# A fitted model's guesses

## VIr3 on Cd2SeTe(110)
ML-DFT (r2SCAN) results
interfacial energy: 1.6 J m⁻²

## amorphous Ge₀.₆₁Se₀.₂₄In₀.₁₅
ML-r2SCAN+rVV10 results
remark: a learned potential made the glass
Young modulus: 58 GPa

## Cu₃O₄ (Cmmm, No. 65)
ML-r2SCAN+U results
predicted bandgap: 0.0 eV

## CaGa2C2 (I4/mcm), (110) surface, from the bulk band edges
ML-hybrid DFT (HSE06) results
ionisation energy: 3.7 eV

## Be19SiN10S2 (P63/mmc), (10-10) surface
ML-DFT (r2SCAN) results
E_surf: 1.3 J m⁻²

## film of Ta₃Sn on ZnTe (001)
ML-r2SCAN with HSE06 band edges results
remark: this method failed a lab check
n-SBH: 1.4 eV

## Al₄Cu₂La₃ (C2/m, No. 12), (201) surface
ML-DFT (r2SCAN) results
work function φ: 3.2 eV

## MnCrO₃ (R-3c, No. 167)
ML-PBEsol+U results
remark: without LO-TO splitting
highest phonon wavenumber at q = 0 (without LO–TO splitting): 665 1/cm

## amorphous Sr₀.₅₈Si₀.₂₆La₀.₁₆O₁.₃₄
an ML model of a learned potential results
density (d): 4.4 g/cc

## amorphous Cr72Ca28 oxide
ML-r2SCAN with HSE06's shift results
remark: a learned potential made the glass; this method failed a lab check
predicted optical band gap (Tauc): 3.9 eV

## amorphous Ta₀.₄Hf₀.₃₁Si₀.₂₉O₂.₂
ML-r2SCAN+rVV10 results
remark: a learned potential made the glass
mass per unit volume: 6.4 g/cc

## Ir (iridium) (Fm-3m, No. 225), La as a dilute alloying solute
ML-DFT (r2SCAN) results
solution energy E_sol (elemental solute reference): 1.8 eV

## Be3Al2P4 (I-42m)
ML-HSE06, on the structure from r2SCAN+rVV10 results
ion-clamped dielectric constant from the HSE06 hybrid functional: 7.8

## Ga₂Y₃La₂ (C2/m, No. 12)
ML-DFT (r2SCAN) results
shear elastic modulus: 24 GPa

## amorphous aluminum hafnium zirconium oxynitride (Hf/(Al+Hf+Zr) = 0.3, Zr/(Al+Hf+Zr) = 0.28, N/(N+O) = 0.38)
ML-r2SCAN with HSE06's shift results
remark: a learned potential made the glass; this method failed a lab check
predicted optical band gap (Tauc): 3.6 eV

## rhombohedral Ca₂PI (10-14) grown on hexagonal MnTe (0001)
ML-r2SCAN+rVV10 results
remark: this method failed a lab check
ideal work of separation: 0.4 J m⁻²

## ZnS3 (P21/m), (001) surface
ML-r2SCAN+D4 results
ionisation energy: 5.6 eV

## Ga₃ZnSr₄ (Imm2, No. 44)
ML-DFT (r2SCAN) results
predicted bandgap: 0.0 eV

## Ba7Cu35Ag14SnRh8 (I4/mmm)
ML-DFT (r2SCAN) results
shear elastic modulus: 32 GPa

## Rh₉Y₃B₂As (P-3m1, No. 164)
ML-DFT (r2SCAN) results
intraband plasma frequency: 2.7 eV

## Mg2Cu5Te5 (P6/mmm)
ML-DFT (r2SCAN) results
predicted bandgap: 0.0 eV

## CaSc4ZnBi2Sb2O14 (P-1), Ca migration by the interstitial mechanism, charge: 2, path: the easiest
ML-r2SCAN on a learned potential's paths results
migration energy barrier: 0.9 eV

## AlGaAs (37.5% Al)/In₀.₃₇₅Al₀.₆₂₅As₀.₅P₀.₅ interface on AlAs(110)
ML-HSE06 with spin–orbit coupling results
remark: this method failed a lab check
conduction band discontinuity ΔE_c (positive if higher in In₀.₃₇₅Al₀.₆₂₅As₀.₅P₀.₅): -0.2 eV

## TaAs₂ (tantalum diarsenide) (P-6, No. 174), (10-10) surface
ML-DFT (r2SCAN) results
work function φ: 4.9 eV